Machine-learning estimates, not calculations

compound, functional, remark, work of separation per unit area [J/m²]
palladium diantimonide (110) on rubidium calcium fluoride (110), ML-estimated r2SCAN+rVV10, this method failed a lab check: work of separation, 0.57
I41/amd WB(001) on P4132 Nb3Al2C(100), ML-estimated r2SCAN+rVV10, -, 4.16
iridium(111) on lanthanum fluorosulfide (001), ML-estimated r2SCAN+rVV10, this method failed a lab check: work of separation, 1.82
CuAu3(110) on copper gallium diselenide (103), ML-estimated r2SCAN+rVV10, this method failed a lab check: work of separation, 1.3
Pm-3m LaMg(100) on I-4 Ni3P(100), ML-estimated r2SCAN+rVV10, -, 3.28
Co2MnAl(111) on Zr2Ni(211), ML-estimated r2SCAN+rVV10, -, 4.42
YIr2(110) on zinc diselenide (110), ML-estimated r2SCAN+rVV10, this method failed a lab check: work of separation, 2.97
niobium diselenide (0001) on molybdenum disilicide (101), ML-estimated r2SCAN+rVV10, -, 1.28
Nb4N5(100) on thorium disulfide (001), ML-estimated r2SCAN+rVV10, this method failed a lab check: work of separation, 1.53
I-42d SiO2(001) on P2/c MgWO4(010), ML-estimated r2SCAN+rVV10, -, 1.78
trinickel silicide (100) on Zr5Te4(110), ML-estimated r2SCAN+rVV10, -, 2.54
P41212 SiO2(001) on Pmc21 AlGaN2(010) [wurtzite (10-10)], ML-estimated r2SCAN+rVV10, -, 1.56
TmTl(100) on zirconium dodecaboride (100), ML-estimated r2SCAN+rVV10, -, 3.76
Zr3Te(101) on Sr2In2O5(100), ML-estimated r2SCAN+rVV10, this method failed a lab check: work of separation, 4.69
silicon(100) on potassium triselenide (010), ML-estimated r2SCAN+rVV10, -, 1.72
vanadium nitride (100) on tricalcium tungstate (001), ML-estimated r2SCAN+rVV10, this method failed a lab check: work of separation, 1.4
Pm-3m TiRu(100) on Pnma SnSe(100), ML-estimated r2SCAN+rVV10, this method failed a lab check: work of separation, 2.43
P63/mmc InSe(0001) on R-3m RbDyS2(0001), ML-estimated r2SCAN+rVV10, -, 0.24
P63/mmc PdTe(10-10) on I41/amd BaCu2O2(001), ML-estimated r2SCAN+rVV10, this method failed a lab check: work of separation, 0.94
Ca3SnO(110) on rhombohedral barium titanate (11-20), ML-estimated r2SCAN+rVV10, -, 1.03
P6/mmm MgB2(0001) on C2/m CoGe(001), ML-estimated r2SCAN+rVV10, -, 4.09
tantalum hemicarbide (01-11) on dimolybdenum carbide (101), ML-estimated r2SCAN+rVV10, -, 4.31
FeNi3(111) on gallium(100), ML-estimated r2SCAN+rVV10, -, 3.51
rhenium(0001) on LaMg(100), ML-estimated r2SCAN+rVV10, -, 2.9